{"formula": "orthorhombic Ge4Rh6Zn", "sg": "Cmc21", "xc": "ML-DFT-r2SCAN", "elastic constant C13 [GPa]": 153}
{"formula": "SrMnSe2O8", "sg": "P-3m1", "xc": "ML-r2SCAN+U", "elastic constant C13 [GPa]": 41}
{"formula": "triclinic In4O8Ra", "sg": "P-1", "xc": "ML-r2SCAN+U", "elastic constant C13 [GPa]": 68}
{"formula": "Fe6B2IrPd2W2", "sg": "C2/m", "xc": "ML-DFT-r2SCAN", "elastic constant C13 [GPa]": 151}
{"formula": "tetragonal BaMg4Pb3", "sg": "P4/mmm", "xc": "ML-DFT-r2SCAN", "elastic constant C13 [GPa]": 20}
{"formula": "monoclinic Ga2O9Sc12Zr7", "sg": "C2", "xc": "ML-DFT-r2SCAN", "elastic constant C13 [GPa]": 80}
{"formula": "orthorhombic Cu3KSe5Y2", "sg": "Cmcm", "xc": "ML-DFT-r2SCAN", "elastic constant C13 [GPa]": 30}
{"formula": "Sr2NbCuTi4", "sg": "Amm2", "xc": "ML-DFT-r2SCAN", "elastic constant C13 [GPa]": 29}